Q: What does ML-HSE06 with spin–orbit coupling give for the In0.625Al0.375Sb/In0.1875Al0.625Ga0.1875As0.1875Sb0.8125 interface, coherently strained to (001)-oriented In0.125Al0.875Sb (remark: this method failed a lab check)?
A: The CBO (second layer − the first layer) is 0.0 eV.